Estimated by a model fitted to DFT

F-43m NiMnSb(100) on Cmc21 Rb2S3(100)
functional: ML-predicted r2SCAN+rVV10
remark: this method failed a lab check: work of separation
interfacial work of separation: 1.56 J/m^2

Ti (0001) [P63/mmc] grown on Gd3NbO7 (100) [Cmcm]
functional: ML-predicted r2SCAN+rVV10
remark: this method failed a lab check: work of separation
interfacial work of separation: 2.73 J/m^2

NbO (110) [Pm-3m] grown on NiSb2 (110) [Pnnm]
functional: ML-predicted r2SCAN+rVV10
interfacial work of separation: 1.92 J/m^2

Pt2Si (101) [I4/mmm] grown on La2O3 (01-11) [P-3m1]
functional: ML-predicted r2SCAN+rVV10
remark: this method failed a lab check: work of separation
interfacial work of separation: 1.1 J/m^2

AlAs (110) [F-43m] grown on LaGaO3 (001) [Pnma]
functional: ML-predicted r2SCAN+rVV10
interfacial work of separation: 2 J/m^2

YB4 (100) [P4/mbm] grown on Cu (111) [Fm-3m]
functional: ML-predicted r2SCAN+rVV10
interfacial work of separation: 2.49 J/m^2

Ta2N (0001) [P-31m] grown on CoSi (111) [P213]
functional: ML-predicted r2SCAN+rVV10
interfacial work of separation: 5.34 J/m^2

TaTe2 (20-1) [C2/m] grown on WS2 (0001) [P63/mmc]
functional: ML-predicted r2SCAN+rVV10
remark: this method failed a lab check: work of separation
interfacial work of separation: 0.27 J/m^2

Si-terminated FeSi-type CoSi (111) covered by Ag (111)
functional: ML-predicted r2SCAN+rVV10
remark: this method has passed no lab check, and failed one on pairs that react
interfacial work of separation: 2.37 J/m^2

NbP (103) [I41md] grown on TaRu (111) [P4/mmm]
functional: ML-predicted r2SCAN+rVV10
interfacial work of separation: 3.86 J/m^2

Nb5Se4 (110) [I4/m] grown on SrTl (110) [Pm-3m]
functional: ML-predicted r2SCAN+rVV10
interfacial work of separation: 1.13 J/m^2

I4/mmm TiAl3(101) on R3m NiS(02-21)
functional: ML-predicted r2SCAN+rVV10
interfacial work of separation: 3.16 J/m^2

Pnma Co2Si(101) on I41/amd Mg2NF(101)
functional: ML-predicted r2SCAN+rVV10
remark: this method failed a lab check: work of separation
interfacial work of separation: 1.62 J/m^2

ThN (111) [Fm-3m] grown on Ta2AlC (0001) [P63/mmc]
functional: ML-predicted r2SCAN+rVV10
interfacial work of separation: 3.98 J/m^2

BaCu2O2 (112) [I41/amd] grown on NaBr (100) [Fm-3m]
functional: ML-predicted r2SCAN+rVV10
interfacial work of separation: 0.47 J/m^2

P63/mmc Ti3Al(0001) on P3121 GaPO4(0001)
functional: ML-predicted r2SCAN+rVV10
remark: this method failed a lab check: work of separation
interfacial work of separation: 2.9 J/m^2

GdAlO3 (100) [Pnma] grown on ZnPdF6 (01-12) [R-3]
functional: ML-predicted r2SCAN+rVV10
interfacial work of separation: 3.22 J/m^2

Ir2P (111) [Fm-3m] grown on Na4OI2 (001) [I4/mmm]
functional: ML-predicted r2SCAN+rVV10
remark: this method failed a lab check: work of separation
interfacial work of separation: 0.49 J/m^2

Bi3Se4 (0001) [R-3m] grown on Si3N4 (0001) [P63/m]
functional: ML-predicted r2SCAN+rVV10
remark: this method failed a lab check: work of separation
interfacial work of separation: 1.01 J/m^2

Pm-3m YPt3(100) on Pbca ZnSb(010)
functional: ML-predicted r2SCAN+rVV10
remark: this method failed a lab check: work of separation
interfacial work of separation: 2.75 J/m^2

Yb (110) [Fm-3m] grown on NbSi2 (10-10) [P6222]
functional: ML-predicted r2SCAN+rVV10
interfacial work of separation: 2.47 J/m^2

Ga2O3 (10-11) [R-3c] grown on SnSe (010) [Cmcm]
functional: ML-predicted r2SCAN+rVV10
interfacial work of separation: 0.59 J/m^2

Fd-3m LuIr2(110) on I41/a BaMoO4(112)
functional: ML-predicted r2SCAN+rVV10
remark: this method failed a lab check: work of separation
interfacial work of separation: 1.3 J/m^2

Pnma PtGe(001) on Im-3m K(100)
functional: ML-predicted r2SCAN+rVV10
interfacial work of separation: 1.29 J/m^2

ScB2 (10-11) [P6/mmm] grown on C (110) [Fd-3m]
functional: ML-predicted r2SCAN+rVV10
remark: this method failed a lab check: work of separation
interfacial work of separation: 3.94 J/m^2

HoS (100) [Fm-3m] grown on K2S3 (100) [Cmc21]
functional: ML-predicted r2SCAN+rVV10
remark: this method failed a lab check: work of separation
interfacial work of separation: 0.72 J/m^2

Pnma Ni2Si(001) on P-3m1 SrZn2P2(0001)
functional: ML-predicted r2SCAN+rVV10
remark: this method failed a lab check: work of separation
interfacial work of separation: 2 J/m^2

LaZn (100) [Pm-3m] grown on BaSb2O6 (10-12) [P-31m]
functional: ML-predicted r2SCAN+rVV10
remark: this method failed a lab check: work of separation
interfacial work of separation: 3.46 J/m^2

CuI (110) [F-43m] grown on RbO (011) [Immm]
functional: ML-predicted r2SCAN+rVV10
interfacial work of separation: 0.26 J/m^2

VH2 (111) [Fm-3m] grown on CuSe2 (010) [Pnnm]
functional: ML-predicted r2SCAN+rVV10
interfacial work of separation: 0.99 J/m^2

MnPt (110) [P4/mmm] grown on Cu3NbS4 (110) [P-43m]
functional: ML-predicted r2SCAN+rVV10
remark: this method failed a lab check: work of separation
interfacial work of separation: 1.46 J/m^2

Os (10-11) [P63/mmc] grown on Ta2B (211) [I4/mcm]
functional: ML-predicted r2SCAN+rVV10
interfacial work of separation: 6.22 J/m^2